Estimates, from a fitted model

Columns: ML-estimated volume per atom [Å³]; ML-estimated thermal conductivity [W/m·K]; ML-estimated characteristic Debye temperature [K]
Li2CoP2H6O8, 9.67 1.91 450
Sr2GeS4 (Ama2, No. 40), 25.3 1.39 260
H13Ga6TeILi2, 15.61 1.81 220
K3Zr7CCl20, 25.7 1.06 210
K2CrF6 (Fm-3m), 15.04 1.90 260
K4Fe2O5, 17.26 2.49 320
Pb0.99Sn0.01Cl2, 26.1 0.61 150
CsVZnO4, 18.13 1.62 260
Cs5V2As3O15, 19.13 1.28 230
TeC4O4, 15.30 2.94 210
Cu2SnC10Cl2O10 (P2_1/c, No. 14), 16.78 2.19 240
Ga4Te3 (Pnnm, No. 58), 27.3 1.65 220
K4HgS3O12, 15.21 1.13 270
HgH8Ga6Br2Si2, 18.05 1.70 210
K2Ca3V2H2O10, 13.82 1.97 390
HfNF, 12.24 6.2 420